At the ML-r²SCAN level, Pt3CrS8 [P63mc] (remark: without LO-TO splitting) shows a highest zone-center phonon frequency of 374 cm⁻¹.
At the ML-PBEsol+U level, Nd3ScAgTe3F7 [R-3] (remark: without LO-TO splitting) shows a highest zone-center phonon frequency of 414 cm⁻¹.
At the ML-r²SCAN level, AlGa2Si6N11 [P4bm] (remark: without LO-TO splitting) shows a highest zone-center phonon frequency of 1105 cm⁻¹.
At the ML-r2SCAN+U level, Mn3V2Cr2Ag2O11 [I4/mmm] (remark: without LO-TO splitting) shows a highest zone-center phonon frequency of 733 cm⁻¹.
At the ML-r²SCAN level, Gd3In3BHO11 [Pnma] (remark: without LO-TO splitting) shows a highest zone-center phonon frequency of 2403 cm⁻¹.
At the ML-r2SCAN+U level, CuTcNi3Bi6O19 [C2] (remark: without LO-TO splitting) shows a highest zone-center phonon frequency of 693 cm⁻¹.
At the ML-r²SCAN level, MnNi2GeTe2O12 [I-42m] (remark: without LO-TO splitting) shows a highest zone-center phonon frequency of 760 cm⁻¹.
At the ML-r²SCAN level, KNaGeF6 [Pnma] (remark: without LO-TO splitting) shows a highest zone-center phonon frequency of 639 cm⁻¹.
According to ML-HSEsol, Tl8SnSe3Cl24 [Pm] (remark: without LO-TO splitting) has a highest zone-center phonon frequency of 374 cm⁻¹.
At the ML-r2SCAN+rVV10 level, CsLiCdCl4 [Pm-3m] (remark: without LO-TO splitting) shows a highest zone-center phonon frequency of 316 cm⁻¹.
According to ML-HSEsol, Cu2MgGeTe4 [I-42m] (remark: without LO-TO splitting) has a highest zone-center phonon frequency of 274 cm⁻¹.
At the ML-r2SCAN+U level, MnIn3WO10 [P21/m] (remark: without LO-TO splitting) shows a highest zone-center phonon frequency of 850 cm⁻¹.